Values estimated by a neural network for known or invented materials.

At the ML-r2SCAN meta-GGA level, KNaCaO2 (space group C2/c) (at 300 K) shows a lattice part of the thermal conductivity along c of 2.65 W m-1 K-1. According to ML-r²SCAN+rVV10, Rb4LiGa2AgBi4 (space group P1) (at 300 K) has a lattice part of the thermal conductivity along c of 0.51 W m-1 K-1. According to ML-r2SCAN meta-GGA, GdDy3Ge3S12 (space group P21/m) (calculated at 300 K) has a lattice part of the thermal conductivity along c of 1.06 W m-1 K-1. According to ML-r2SCAN meta-GGA, BeZrN2 (space group Pna21) (calculated at 300 K) has a lattice part of the thermal conductivity along c of 12.1 W m-1 K-1. At the ML-r²SCAN+U level, CdCu9O10 (space group P-1) (calculated at 300 K) shows a lattice part of the thermal conductivity along c of 5.4 W m-1 K-1. According to ML-r2SCAN meta-GGA, CaSc2O4 (space group I41/amd) (calculated at 300 K) has a lattice part of the thermal conductivity along c of 8.3 W m-1 K-1. According to ML-r²SCAN+rVV10, GaSiTe3 (space group R-3) (calculated at 300 K) has a lattice part of the thermal conductivity along c of 0.63 W m-1 K-1. At the ML-r²SCAN+rVV10 level, LiTl3Np2S6 (space group C2/m) (at 300 K) shows a lattice part of the thermal conductivity along c of 0.64 W m-1 K-1. At the ML-r²SCAN+rVV10 level, DyYO2F2 (space group P-1) (calculated at 300 K) shows a lattice part of the thermal conductivity along c of 4.5 W m-1 K-1. At the ML-r²SCAN+rVV10 level, RhSbS4 (space group P-1) (at 300 K) shows a lattice part of the thermal conductivity along c of 3.8 W m-1 K-1. According to ML-r2SCAN meta-GGA, Ta5Bi2Sb3O25 (space group C2/c) (calculated at 300 K) has a lattice part of the thermal conductivity along c of 4.5 W m-1 K-1. At the ML-r²SCAN+rVV10 level, ZnMnTe2 (space group P-4m2) (calculated at 300 K) shows a lattice part of the thermal conductivity along c of 10.0 W m-1 K-1.